# Properties predicted by machine learning for real and hypothetical materials (not simulated directly)

tetragonal LiIn2AsTe2 (I-4m2) by ML-hybrid DFT (HSE06) -> estimated band gap 1.37 eV